Estimates, from a fitted model

# ML-estimated refraction index; ML-estimated volume per atom [Å³]
Sr4SmTa5O18 2.04 13.71
Cr0.01Fe1.04Mn0.01Ge0.96H6O6 1.70 8.16
Cd0.5916Zn0.3944Te0.755Sb0.259 3.03 30.9
H4CoI3N 2.08 20.1
BaZn(CO3)2 1.71 12.28
Cu0.01Ag0.99SeF5 1.56 14.86
Na2Cd2Te3Se12 3.23 27.6
Cs4Ag3BrCl8 1.68 31.6
Sn2O(SbO4)2 (C2/m) 1.99 11.81
Ca0.95Sr0.05H4Na2S2F2B2 1.65 14.03
Ca3Cr2Ti3O12 2.20 11.14
PrPS 3.20 22.0
Si5H6CaS2O6 (P2_1/c, monoclinic) 1.68 14.91
Ca3Eu2Pb3O12 2.18 14.10
SrCdSO (P6_3mc, hexagonal) 2.15 20.9
Cs2Cr2S7 2.36 27.5
RbGaTiO4 1.72 17.00
LaGdO3 2.08 15.52
Sr1.98Na0.02Mg0.01Al0.01SiO4 1.73 13.98
ClCoS2Sb 2.90 20.8
Nb0.47Ta0.53BO4 2.23 8.93
LiTaHgO4 2.11 12.40
Rb2Na7NdTa2F22 1.38 14.62
MgY2PtO5 2.16 12.08
MgH2TeO5 1.74 9.87
Cs4HNbSSe4 2.02 35.7
Cs3SrFe3IrF15 1.55 16.40
Cs3PS3 1.92 34.8
H8PtN2Cl4 1.77 12.80
LiCaF3 1.44 11.06
Dy2Se4O11 1.88 14.64